Approximate values from a learned model for materials that may not exist (not first-principles results):

crystal	method	remark	result
Pnma SrHfO3(101) on I4/mcm Ba3SiO5(001)	ML-r²SCAN+rVV10 with HSE06 band edges	-	valence band offset ΔEv (positive if lower in Ba₃SiO₅) -1.65 eV
cubic SrTiO₃ (110)/6H SiC (101̄0)	ML-r²SCAN+rVV10 with HSE06 band edges	-	valence band offset ΔEv (positive if lower in SiC) -1.98 eV
cubic BaSnO₃ (100)/trigonal BiPO₄ (101̄0)	ML-r²SCAN+rVV10 with HSE06 band edges	-	valence band offset ΔEv (positive if lower in BiPO₄) 1.04 eV
cubic Na₂S (111)/cubic ZnS (110)	ML-r²SCAN+rVV10 with HSE06 band edges	-	valence band offset ΔEv (positive if lower in ZnS) 0.47 eV
F-43m ZnSe(110) on Fd-3m La2Hf2O7(110)	ML-r²SCAN+rVV10 with HSE06 band edges	-	valence band offset ΔEv (positive if lower in La₂Hf₂O₇) 1.99 eV
Fm-3m NaCl(110) on C2/c GdNbO4(110)	ML-r²SCAN+rVV10 with HSE06 band edges	4f levels left out	valence band offset ΔEv (positive if lower in GdNbO₄) -0.50 eV
R3m InSe(0001) on Pn-3m Cu2O(110), fit 2	ML-r²SCAN+rVV10 with HSE06 band edges	-	valence band offset ΔEv (positive if lower in Cu₂O) -0.58 eV
orthorhombic RuGa₂ (001)/rhombohedral NaYS₂ (0001), coincidence cell 2	ML-r²SCAN+rVV10 with HSE06 band edges	-	valence band offset ΔEv (positive if lower in NaYS₂) 1.63 eV
hexagonal MgTe (101̄0)/cubic SrTiO₃ (100)	ML-r²SCAN+rVV10 with HSE06 band edges	-	valence band offset ΔEv (positive if lower in SrTiO₃) 2.58 eV
tetragonal AlInAs₂ (112) [zincblende (110)]/orthorhombic SrGd₂O₄ (100)	ML-r²SCAN+rVV10 with HSE06 band edges	4f levels left out	valence band offset ΔEv (positive if lower in SrGd₂O₄) 1.60 eV
orthorhombic InBr (110)/tetragonal BaTiO₃ (110), coincidence cell 2	ML-r²SCAN+rVV10 with HSE06 band edges	-	valence band offset ΔEv (positive if lower in BaTiO₃) 2.73 eV
rhombohedral AlF₃ (011̄2)/rhombohedral Sb₂TeSe₂ (0001)	ML-r²SCAN+rVV10 with HSE06 band edges	-	valence band offset ΔEv (positive if lower in Sb₂TeSe₂) -7.25 eV